Estimates, from a fitted model

Columns: ML-estimated forbidden gap [eV]; ML-estimated incompressibility [GPa]
Bi1 Ho1 O8 V2 2.64 118
CuGa0.9In0.1Se2 1.59 65
K3LiGe3Se8 2.23 17.0
TlSe0.05S2.95 2.06 18.0
CsSnBr1.1Cl1.9 2.34 19.7
Ag8 Ba1 Te5 0.54 46.6
P21/m Zr0.03Ti0.97S3 1.05 48.4
Cu1 Ge1 K1 Se3 1.52 25.5
Cd2Os2O6.93S0.07 0.13 187
C1 Eu1 K1 S4 1.77 24.5
Ca0.4Ba1.6Zn0.2B2S5.2 3.42 36.0
Al1 Cr2 Na1 O8 2.39 45.5
O5 Se1 Te1 3.55 37.0
Na3 O9 P3 Sb2 3.29 33.0
P21/c NaAsH9BC2 4.73 12.9
Bi1 Br3 Cs1 1.74 16.4
La0.9216Ce0.0384FeO3 2.14 168
K4BrI3Se0.32O3.68 2.65 16.7
C2/c K2Ga3AgSe6 1.95 27.5
Cc K3Nb2PSe11 1.58 18.3
Cu1 In2 S6 Sr2 2.21 46.8
H6 Li3 O7 V1 4.26 32.3
Rb3MnH5 3.74 13.6
I-42d Nd2CdSe4 1.84 62
Bi2 Mg1 Na4 O6 3.12 52
Ba1 Nb2 O11 V2 2.09 63
Cs1.44K0.56ZrBr6 3.44 12.1
NaSc(IO3)4 4.41 32.3
Cl0.2Br0.8F3 3.74 10.1
P-6m2 MoGeSe4 1.08 38.7
CsPb2Cl3.8Br1.2 4.22 15.7
Mg0.1Mn0.9SiN2 3.69 183